Within ML-r²SCAN+rVV10, amorphous (La2O3)0.379(ZrO2)0.455(SiO2)0.166 (remark: a learned potential made the glass) is found to have a Young's modulus (Y) of 94 GPa.
amorphous (SiO2)0.601(P2O5)0.268(Al2O3)0.039(TiO2)0.092 was studied in ML-r²SCAN+rVV10 (remark: a learned potential made the glass), where its Young's modulus (Y) equals 61 GPa.
amorphous Zr60La21Si19 was studied in ML-r2SCAN (remark: a learned potential made the glass; the modulus is about 15% above a fully relaxed glass's), where its Young's modulus (Y) equals 67 GPa.
Within ML-r²SCAN+rVV10, amorphous As15Si8Te77 (remark: a learned potential made the glass) is found to have a Young's modulus (Y) of 18.4 GPa.
Within ML-r²SCAN+rVV10, amorphous (PbO)0.49(Bi2O3)0.206(WO3)0.219(Ta2O5)0.084 (remark: a learned potential made the glass) is found to have a Young's modulus (Y) of 37.2 GPa.
Within ML-r²SCAN+rVV10, amorphous (ZrO2)0.758(La2O3)0.242 (remark: a learned potential made the glass) is found to have a Young's modulus (Y) of 110 GPa.
Within ML-r²SCAN+rVV10, amorphous (SiO2)0.621(La2O3)0.234(Al2O3)0.145 (remark: a learned potential made the glass) is found to have a Young's modulus (Y) of 80 GPa.
Within ML-r2SCAN, amorphous Zr82B12Si6 (remark: a learned potential made the glass; the modulus is about 15% above a fully relaxed glass's) is found to have a Young's modulus (Y) of 84 GPa.